* GaAg4BiB2O8 (I-4): ML-r2SCAN hole mass 2.80 m_e
* Cu1 La1 O3 Pb1 (P31m, trigonal): ML-r2SCAN hole mass 3.08 m_e